Predictions of a model fitted to DFT for real and hypothetical materials (not simulated directly).

[ML-r²SCAN] YRhSi₂ (yttrium rhodium silicide) [Cmcm, no. 63]: lattice vibrational free energy at 298 K = -4 meV per atom
[ML-r2SCAN+rVV10] MgB2S2O2 [R-3m]: lattice vibrational free energy at 298 K = 73 meV per atom
[ML-r²SCAN] Ca₂AlTiGe₂O₉F [P1, no. 1]: lattice vibrational free energy at 298 K = 50 meV per atom
[ML-r²SCAN] Al₇C₃P₃ [P6₃mc, no. 186]: lattice vibrational free energy at 298 K = 51 meV per atom
[ML-r2SCAN+U] Mg₂VAlO₅ (magnesium vanadium aluminum oxide) [Ima2, no. 46]: lattice vibrational free energy at 298 K = 62 meV per atom
[ML-r2SCAN+rVV10] BaAg₂SiSe₃S [P1, no. 1]: lattice vibrational free energy at 298 K = -43 meV per atom
[ML-r²SCAN] Ba₂Cu(SbO₄)₂ [C2/m, no. 12]: lattice vibrational free energy at 298 K = 26 meV per atom
[ML-r²SCAN] Li2CoNiF12 [R-3]: lattice vibrational free energy at 298 K = 33 meV per atom
[ML-r2SCAN+rVV10] titanium monoxide [P3̄m1, no. 164]: lattice vibrational free energy at 298 K = 44 meV per atom
[ML-r²SCAN] RbSnBi [C2221]: lattice vibrational free energy at 298 K = -90 meV per atom
[ML-r2SCAN+rVV10] La₈Cd₃Sn₃Sb₆P₆ [I2₁2₁2₁, no. 24]: lattice vibrational free energy at 298 K = -42 meV per atom
[ML-r2SCAN+U] Rb5Cr3Ga2F21 [P2]: lattice vibrational free energy at 298 K = 6 meV per atom
[ML-r2SCAN+U] Ba₂Y₃Co₉MoO₂₀ [P1̄, no. 2]: lattice vibrational free energy at 298 K = 30 meV per atom
[ML-r²SCAN] CaSc₄Ge₃O₁₃ [P6₃, no. 173]: lattice vibrational free energy at 298 K = 48 meV per atom
[ML-r²SCAN] DyCuOSe [P4/nmm]: lattice vibrational free energy at 298 K = -18 meV per atom
[ML-r2SCAN+rVV10] CsBi2Br7 [P-1]: lattice vibrational free energy at 298 K = -85 meV per atom